In place of calculations or measurements, all entries below give a machine-learned model's estimate of what the named method would yield. Some random noise has been added.

Within the ML-estimated r2SCAN meta-GGA approximation, the interfacial dopant segregation energy for an extra sulfur atom between lattice sites placed at the Nb3Pt-on-Si(100) interface (remark: an idealized interface) takes the value about -2.53 eV.
Turning to Ti on Ga's site next to interstitial vanadium in β-Ga2O3 (C2/m), the ML-estimated HSE06 hybrid DFT pair binding energy (neutral pair from neutral constituents, positive = bound) amounts to 0.1 eV.
Property: dopant segregation energy (best interface site relative to the semiconductor interior, negative if the interface is preferred); system: one sulfur atom in place of a host Si atom placed at the CoSi-on-Si(110) interface (remark: an idealized interface); ML-estimated r2SCAN meta-GGA value: about -2.7 eV.
For Cr in an interstitial position neighboring an Ag dopant on a Cu site (Cr$_{i}$–Ag$_{Cu}$) in cuprite (cuprous oxide), ML-estimated HSE06 hybrid DFT gives the pairing energy (neutral defects, positive means attraction) as about 0.8 eV.
The ML-estimated r2SCAN+rVV10 functional places the relaxed work of adhesion for KCl(001) covered first with 12.0 sulfur atoms per square nanometre and then with Sn(100) (remark: this method failed a lab check: a work of adhesion's change between two substrates) at 0.26 J/m^2.
Modelling an interface holding 9.5 oxygen atoms per square nanometre between In(101) and LaGaO3(120) (remark: not checked against measurements) with ML-estimated r2SCAN meta-GGA, one finds that the relaxed separation work (lower of the values for leaving the impurity on the film or on the substrate) is 1.2 J/m^2.
Question: For a vacancy decorated with two Mg and one S on adjacent substitutional sites in diamond-cubic Ge, what is the full dissociation energy (cost of separating the cluster into a vacancy and individual dopants, all neutral) in ML-estimated HSE06 hybrid DFT? Answer: 5.0 eV.
ML-estimated HSE06 hybrid DFT puts the binding energy (positive if they attract) (between neutral defects) for the (Ni(Ge) + Ba(Ge)) complex in zinc-blende Si₀.₅Ge₀.₅ (No. 216, an ordered alloy) at 1.20 eV.
As for the Cl interstitial paired with the Li interstitial (Cl_i–Li_i) in wurtzite beryllium monoxide, the binding energy of the complex (neutral defects, energy cost of separating the pair) with ML-estimated HSE06 hybrid DFT comes out at about 5.1 eV.
For the Al3Sc(111)/Al-ended Ta2AlC(0001) interface after the addition of aluminum at an areal density of 14.1 nm^-2 (remark: this method has passed no lab check, and failed one on pairs that react), the ML-estimated r2SCAN+rVV10 work of separation after relaxation is 2.2 J/m^2.
For reference, the ML-estimated HSE06 hybrid DFT binding energy of the complex for neutral defects (energy cost of separating the pair) for a vacancy–Cd defect pair (VP–CdGa) in 3C-gallium phosphide is about 3.21 eV.
Our ML-estimated HSE06 hybrid DFT estimate of the association energy (neutral defects, > 0 is attractive) for P on Te's site next to Se on Te's site in zinc-blende CdTe (F-43m) is 0.27 eV.
For a vacancy of Ge next to Co on Si's site in zinc-blende SiGe (F-43m, an ordered alloy), we find the ML-estimated HSE06 hybrid DFT Eb for neutral defects (positive = bound) to be 1.9 eV.
